Estimated by a model fitted to DFT

We ran ML-r2SCAN+rVV10 on Fm-3m HoTe(100) on Fm-3m ZrB12(100) and found that its work of separation is 1.93 J/m². We ran ML-r2SCAN+rVV10 on I4/m Ti5Se4(110) on P-31c Ti3O(10-10) and found that its work of separation is 2.11 J/m². We ran ML-r2SCAN+rVV10 on LaAlO₃(011̄2) [R3̄c] covered by Ti₅Si₃(101̄0) [P6₃/mcm] (remark: this method failed a lab check: work of separation) and found that its work of separation is 1.97 J/m². When Ca₂Al₂O₅(010) [Ima2] covered by TiSi(110) [Pnma] is calculated with ML-r2SCAN+rVV10 (remark: this method failed a lab check: work of separation), the work of separation is 1.83 J/m².